Compound; Symmetry; Functional; Result
YbGe₂Se₄; Cccm, orthorhombic; ML-r2SCAN+rVV10; estimated band gap 0.00 eV
NdSF; P4/nmm, tetragonal; ML-DFT (r2SCAN); static dielectric constant 15.1